Estimated by a model fitted to DFT

ML-predicted HSE06 hybrid DFT run on hexagonal BN, C-on-N substitution adjacent to a Se-on-N substitution finished: binding energy E_b for n-type limit, E_F = E_c (positive means attraction) = 0.32 eV
surrogate HSE06 hybrid DFT run on corundum Al2O3 (#167), vacancy-mediated Ag diffusion on the Al sublattice, q = -5 finished: migration barrier = 2.31 eV
estimated HSE06 hybrid DFT run on anatase TiO2 (I41/amd), Na on Ti's site next to interstitial Co finished: binding energy E_b for Na(Ti)^3- + Co(i)^3+ → (Na(Ti)-Co(i))^0 (positive means attraction) = 1.37 eV
surrogate HSE06 hybrid DFT run on InGaZnO4 (P2/m), Lu on Zn's site next to interstitial F, an ordered alloy finished: binding energy E_b for neutral defects (positive means attraction) = 2.98 eV
ML-predicted HSE06 hybrid DFT run on tetragonal SrTiO3, As-on-O substitution adjacent to a Cl-on-O substitution finished: binding energy E_b for As(O)^+ + Cl(O)^+ → (As(O)-Cl(O))^2+ (positive means attraction) = 0.11 eV
ML-HSE06 hybrid DFT run on α-SnO (P4/nmm), P on O's site next to a vacancy of O finished: binding energy E_b for E_F = E_v + E_g/2 (positive means attraction) = 0.79 eV
ML-estimated HSE06 hybrid DFT run on monoclinic ZrO2 (#14), Si-on-O substitution adjacent to a Ta-on-Zr substitution finished: binding energy E_b for Si(O)^0 + Ta(Zr)^+ → (Si(O)-Ta(Zr))^+ (positive means attraction) = 0.58 eV
ML-HSE06 hybrid DFT run on zinc-blende ZnSe (#216), In interstitial migration, q = +1 finished: migration barrier = 0.92 eV
surrogate HSE06 hybrid DFT run on fluorite-type CaF2 (#225), Au interstitial migration, q = +1 finished: migration barrier = 1.38 eV
ML-estimated HSE06 hybrid DFT run on diamond cubic Si (#227), substitutional P atom adjacent to an interstitial C atom finished: binding energy E_b for P(Si)^+ + C(i)^0 → (P(Si)-C(i))^+ (positive means attraction) = 0.42 eV
ML-estimated HSE06 hybrid DFT run on zinc-blende GaAs (F-43m), Ba on Ga's site next to S on As's site finished: binding energy E_b for E_F = E_v + E_g/2 (positive means attraction) = 0.93 eV
surrogate r2SCAN meta-GGA run on 3C-SiC (#216), Cr interstitial migration, q = +2 finished: migration barrier = 3.31 eV
ML-HSE06 hybrid DFT run on bixbyite Y2O3 (#206), Sc interstitial migration, q = +1 finished: migration barrier = 1.64 eV
ML-HSE06 hybrid DFT run on cubic diamond (C), substitutional B atom adjacent to an interstitial Cr atom finished: binding energy E_b for neutral defects (positive means attraction) = 5.6 eV
estimated HSE06 hybrid DFT run on MgO (#225), interstitial H atom adjacent to an interstitial Ni atom (remark: shallow levels aren't counted) finished: (2+/+) double donor level below the conduction band = 3.41 eV
ML-predicted r2SCAN meta-GGA run on HfO2 (P21/c), Ru migration by the interstitial mechanism, monoclinic, charge +1 finished: migration barrier = 3.13 eV
ML-predicted HSE06 hybrid DFT run on beta-Si3N4, Al-on-Si substitution adjacent to an interstitial Li atom finished: binding energy E_b for Al(Si)^- + Li(i)^+ → (Al(Si)-Li(i))^0 (positive means attraction) = 0.77 eV
ML-predicted HSE06 hybrid DFT run on wurtzite GaN, I-on-N substitution adjacent to an interstitial Na atom finished: binding energy E_b for neutral defects (positive means attraction) = 0.27 eV
surrogate HSE06 hybrid DFT run on beta-Ga2O3 (C2/m), W on Ga's site next to interstitial Cu finished: binding energy E_b for n-type limit, E_F = E_c (positive means attraction) = 0.56 eV
estimated HSE06 hybrid DFT run on zinc-blende SiGe (#216), S-on-Si substitution adjacent to a Sb-on-Si substitution, modeled as an ordered alloy (remark: shallow levels aren't counted) finished: (2+/+) double donor level above the valence band = 0.36 eV
ML-HSE06 hybrid DFT run on rutile SnO2 (P42/mnm), Sc on Sn's site next to interstitial Li finished: binding energy E_b for Sc(Sn)^- + Li(i)^+ → (Sc(Sn)-Li(i))^0 (positive means attraction) = 0.69 eV
ML-estimated HSE06 hybrid DFT run on CuAu-type InGaAs2, O-on-As substitution adjacent to an interstitial H atom, modeled as an ordered alloy (remark: shallow levels aren't counted) finished: (2+/0) transition level above the valence band = 0.44 eV
ML-r2SCAN meta-GGA run on Ru (P63/mmc), F migration by the vacancy mechanism, hcp, on Ru's site, paired with a vacancy of Ru finished: migration barrier = 1.49 eV
estimated HSE06 hybrid DFT run on ZB InP, As-on-P substitution adjacent to a Cd-on-In substitution (remark: shallow levels aren't counted) finished: (0/-) acceptor level above the valence band = 0.18 eV